Approximate values from a learned model for real and hypothetical materials (not first-principles results).

[an ML model of a dielectric-dependent hybrid + spin-orbit coupling] PbHf0.75Sn0.25O3/BiYO3 on KNbO3(001) (remark: this method failed a lab check): ΔE_c (second layer relative to the first layer) = 1.1 eV
[ML-DFT (r2SCAN)] amorphous Nb0.74Al0.19Ti0.07Ox (remark: a learned potential made the glass): dielectric constant κ (static) = 19
[ML-r²SCAN with HSE06's shift] amorphous Al52La23Sn14Ca11 oxide (remark: a learned potential made the glass; this method failed a lab check): predicted E_g (Tauc) = 4.8 eV
[ML-DFT (r2SCAN)] LaBiTeO6 (space group P-31c) (remark: without LO-TO splitting): ω_max(Γ) = 682 cm^-1
[ML-HSE06 + spin-orbit coupling] interface of In0.3125Ga0.6875As0.3125Sb0.6875 with In0.5625Al0.3125Ga0.125As0.8125Sb0.1875 on a (001) InAs substrate (remark: this method failed a lab check): ΔE_c (second layer relative to the first layer) = -0.1 eV
[ML-DFT (r2SCAN)] Cu2Sb in contact with α-Ga2O3 (0001): interfacial energy = 1.2 J m⁻²
[ML-HSE06+D3] rhombohedral AsTeCl (space group R3m, No. 160) (remark: without LO-TO splitting): ω_max(Γ) = 259 cm^-1
[ML-r²SCAN+rVV10] amorphous Te0.61P0.32Sb0.04Zn0.03 (remark: a learned potential made the glass): elastic modulus (E) = 21 GPa